Estimates, from a fitted model

For each compound: ML-estimated band-gap energy [eV]; ML-estimated enthalpy of formation ΔH_f [eV/atom]; ML-estimated melting point T_m [K]; ML-estimated Debye temperature Θ_D [kelvins]
BaV₂As₂O₁₁: 2.5 -2.17 1147 390
B2SBr2O11: 4.8 -0.98 559 320
Ca₉Ga₈P₁₂Sb₂: 1.2 -0.91 1506 340
GaP₀.₄As₀.₆O₄: 5.7 -2.07 1164 360
Cs3Sb1.4Bi0.6Cl9: 2.8 -1.59 888 150
strontium orthogermanate (Sr₂GeO₄): 5.1 -2.86 2056 400
ScB₂ClO₄: 5.5 -2.89 1403 520
LiIn(BrO₃)₄: 4.9 -0.40 618 250
BaYAsSe₄: 1.8 -1.49 1260 200
Ba2.95Sr0.05SiO: 0.61 -1.39 1434 210
Ba₀.₉Cr₀.₁GdCuSe₃: 1.8 -1.71 1503 220
CoP0.1I1.9: 2.8 -0.31 722 120
K2Li3Eu2GaH12: 2.0 -0.45 777 360
NaCuCl₃: 2.5 -1.29 610 190
YHSe0.95Te0.05: 2.1 -1.55 1688 350
LaGa₀.₉Al₀.₁O₃: 4.6 -3.14 1905 490
SnSb1.19In0.81Te4: 0.42 -0.28 803 160
AsClPd₃S₄: 1.6 -0.39 913 210
Pr₄LiFeO₈: 2.5 -3.20 1901 400
NaNb₃(BiO₃)₄: 3.0 -2.09 1387 320
cadmium tellurate (CdTeO₄): 3.1 -1.27 1353 340
NaGeCl₃: 4.0 -1.39 432 180
WSe₀.₈S₁.₂: 1.9 -0.81 1611 240
HgN₁.₇Cl₀.₃: 2.5 0.31 656 160